Surrogate-model predictions

rock-salt MgO, N_O-Ni_i complex by ML-predicted HSE06 (remark: shallow levels aren't counted) => position of the 0/-1 level above the VBM 4.85 eV
hafnon, HfSiO4, Cu on Hf's site next to P on Si's site by ML-HSE06 (remark: shallow levels aren't counted) => location of ε(0/-1) above the valence band edge 1.76 eV
bixbyite In2O3, C on In's site next to Re on In's site by surrogate HSE06 (remark: shallow levels aren't counted) => ε(+3/+2) above the valence band maximum 2.17 eV
cassiterite (SnO2), N at a site normally held by O adjacent to a single Cu interstitial by estimated HSE06 (remark: shallow levels aren't counted) => transition level above valence band (+6/+4) 0.11 eV
4H-SiC (P63mc), nearest-neighbor pair of Be replacing a C atom and a B_Si substitution by ML-estimated HSE06 (remark: shallow levels aren't counted) => thermodynamic charge transition level (0/-1) from the valence band 1.03 eV
β-Si3N4 (P63/m), B on Si's site next to Te on N's site by estimated HSE06 (remark: shallow levels aren't counted) => E(+1/0) − E_VBM 1.15 eV
β-Ga2O3, Sn_Ga substitution next to interstitial Mn by ML-estimated HSE06 (remark: shallow levels aren't counted) => energy of the +4/+3 transition above the valence band top 1.01 eV
tetragonal SrTiO3, Zn on Sr's site next to Zn on Ti's site by ML-estimated HSE06 (remark: shallow levels aren't counted) => ε(+1/0) referenced to the valence band edge 0.48 eV
wurtzite AlN, single Fe atom replacing Al in the first coordination shell of Fe substituting for Al by estimated HSE06 (remark: shallow levels aren't counted) => location of ε(0/-1) above the valence band edge 3.33 eV
α-Al2O3, 1NN complex of the Te-on-O substitution with a vacancy left by a missing O atom by surrogate HSE06 (remark: shallow levels aren't counted) => location of ε(-1/-2) above the valence band edge 7.64 eV
zinc-blende GaP (F-43m), interstitial Li as a nearest neighbour of Zr occupying one Ga site by estimated HSE06 (remark: shallow levels aren't counted) => location of ε(+2/+1) above the valence band edge 1.42 eV
wurtzite GaN (P63mc), Sr in place of one Ga atom beside a Be atom occupying a Ga site by ML-HSE06 (remark: shallow levels aren't counted) => +1/0 charge-state transition energy above the VBM 0.37 eV
crystalline InGaZnO4, with Ga and Zn ordered in rows, nearest-neighbor pair of Be replacing an In atom and Al substituting for Ga by surrogate HSE06 (remark: shallow levels aren't counted) => ε(0/-1) above the valence band maximum 0.79 eV
α-quartz SiO2, nearest-neighbor pair of interstitial K and interstitial H by ML-predicted HSE06 (remark: shallow levels aren't counted) => +2/0 thermodynamic level (from VBM) 3.71 eV
zinc-blende SiGe (F-43m), interstitial Mn next to interstitial vanadium (V, which isn't a vacancy), an ordered alloy by surrogate HSE06 (remark: shallow levels aren't counted) => (+2/+1) level relative to the valence band maximum 0.46 eV
monoclinic HfO2, Cd at a site normally held by Hf in the first coordination shell of an extra H atom between lattice sites by ML-estimated HSE06 (remark: shallow levels aren't counted) => ε(-1/-3) above the valence band maximum 4.65 eV